ML-r2SCAN gives a RuFe3Sc2(10-11) slab [R-3m] a surface energy of 2.20 J/m^2.
an ML model of a learned potential predicts that Si0.9Ti0.1O1.66N0.226 glass has a density ρ of 2.37 g/cc.
ML-r²SCAN with HSE06 band edges gives a Rh2Sn contact to 3C-SiC(110) (remark: this method failed a lab check) an n-SBH of 0.75 eV.
ML-r2SCAN predicts that Zr3FeIr2ZnLa2 [Amm2] has a predicted bandgap energy of 0.00 eV.
ML-r2SCAN gives Al on Si's site in SiO2 [P3121] (remark: further charges may be stable) an ε(+1/0) − E_v of 0.30 eV.
ML-r²SCAN+rVV10 predicts that C10H12CoNO7P [P-1] has an elastic shear modulus of 11.3 GPa.
ML-HSE06 with spin–orbit coupling gives the In0.3125Ga0.6875As0.3125Sb0.6875–Hg0.625Cd0.375S0.25Se0.75 heterointerface on a (001) GaSb substrate (remark: this method failed a lab check) a barrier height for electrons going from In0.3125Ga0.6875As0.3125Sb0.6875 to Hg0.625Cd0.375S0.25Se0.75 of -0.71 eV.
an ML model of a dielectric-dependent hybrid with spin–orbit coupling gives Ba0.5Sr0.5Hf0.25Ge0.75O3/SrZr0.75Ti0.25O3 on KTaO3(001) (remark: this method failed a lab check) a barrier height for electrons going from Ba0.5Sr0.5Hf0.25Ge0.75O3 to SrZr0.75Ti0.25O3 of 0.62 eV.
ML-r2SCAN predicts that TaSi2 on 4H-SiC(0001) has an interface energy of 2.58 J/m^2.
ML-r²SCAN with hybrid band edges gives the gallium arsenide/a-Zr0.7Be0.3O1.7 interface (remark: a learned potential made the glass; this method failed a lab check) a CBO (Zr0.7Be0.3O1.7 relative to GaAs) of 1.76 eV.
ML-r²SCAN+rVV10 with HSE06 band edges gives the interface between scandium trialuminide (111) and brookite-structured titanium dioxide (110) an n-SBH of 0.25 eV.
ML-r²SCAN+rVV10 gives Cmcm VB(010) on Pnma GeS(100) (remark: this method failed a lab check) a W_sep of 3.01 J/m^2.